Estimates for ideal, clean interfaces

Crystal  Functional  Remark  Work of separation [J/m2]
CuAu(101) on NbO(110) (niobium monoxide structure)  surrogate r2SCAN+rVV10  this method has passed no lab check, and failed one on pairs that react  2.47
I4/mcm Nb5Ge3(211) on Im-3m Li(100)  surrogate r2SCAN+rVV10  -  1.9
Pbam Bi2Al4O9(100) on Fd-3m Mg2GeO4(110)  surrogate r2SCAN+rVV10  -  1.57
P4132 Ta3Al2C(100) on P63/mmc Co(10-11)  surrogate r2SCAN+rVV10  -  4.02
Fm-3m Cu(111) on Fm-3m Pt(110)  surrogate r2SCAN+rVV10  -  3.91
Pm-3m MgAg(100) on Fd-3m HfW2(111)  surrogate r2SCAN+rVV10  -  3.21
Rb2Te(111) [Fm-3m]/Sr3BiN(110) [Pm-3m] stack  surrogate r2SCAN+rVV10  -  0.38
W(111) [Pm-3n]/TiGa3(101) [I4/mmm] stack  surrogate r2SCAN+rVV10  -  4.74
LaRu2(100) [Fd-3m]/BiO2(100) [C2/c] stack  surrogate r2SCAN+rVV10  this method failed a lab check: work of separation  4.89
P-3m1 TiSe2(0001) on Immm Rb2PtS2(011)  surrogate r2SCAN+rVV10  this method failed a lab check: work of separation  0.46
P21/m Bi2In4S9(001) on P4/nmm SnO(001)  surrogate r2SCAN+rVV10  -  0.44
Al(111) on a NbO(110) substrate  surrogate r2SCAN+rVV10  this method has passed no lab check, and failed one on pairs that react  2.93